Source of all values: a machine-learned model estimating the named method's output, not calculations or measurements. Some random noise has been added.

In this work, the binding energy for neutral pair from neutral constituents (energy cost of separating the pair) for a complex of chlorine at the phosphorus position and strontium at the gallium position in GaP at the ML-predicted HSE06 level is 3.3 eV.
Checked the ML-predicted HSE06 complex binding energy (neutral defects, isolated defects minus complex) for Br_Sb–Cu_i in zinc-blende gallium antimonide and got 0.4 eV.
The capture energy (drop in energy on adding one neutral interstitial to the neutral cluster) obtained with ML-predicted HSE06 for one Hf atom in an interstitial position trapped by a vacancy decorated with three N on adjacent substitutional sites in silicon is about 2.6 eV.
Modelling the Hf_Ge-In_Ge complex in zinc-blende SiGe (F-43m, ordered alloy structure) with ML-predicted HSE06, one finds that the binding energy (positive if they attract) (between neutral defects) is about 0.30 eV.
The ML-predicted HSE06 data give the binding energy (positive if they attract) (between neutral defects) for interstitial Li next to interstitial vanadium in ZrSiO4 (I41/amd) as 0.2 eV.
For the Sr-Na pair (Sr(In)–Na(i)) in zincblende InP (F-43m), ML-predicted HSE06 gives the complex binding energy (> 0 is attractive) for neutral pair from neutral constituents as about 1.6 eV.
In the ML-predicted HSE06 description of the B–F complex (B_i–F_P) in 3C-gallium phosphide, the E_b for neutral defects (energy released on pairing) is 3.22 eV.
ML-predicted HSE06 binding energy (positive if they attract) (between neutral defects) for interstitial Ag next to interstitial Cu in h-BN (P63/mmc): 0.93 eV.
In the case of a Zn–Sb defect pair (Zn_Ge–Sb_Ge) in zinc-blende Si0.5Ge0.5 (ordered alloy phase), the binding energy of the complex (neutral pair from neutral constituents, isolated defects minus complex) from ML-predicted HSE06 is 1.2 eV.
Q: What is the ML-predicted r2SCAN+rVV10 relaxed separation energy per unit area for the Tl(0001)/NbB(111) interface after the addition of 13.4 atoms of O per square nanometre (remark: this method has passed no lab check, and failed one on pairs that react)? A: 0.4 J m⁻².
The ML-predicted r²SCAN value of the segregation energy for an extra Pt atom between lattice sites at the Si(110) face beneath a layer of ErBi (remark: an idealized interface) is -2.9 eV.
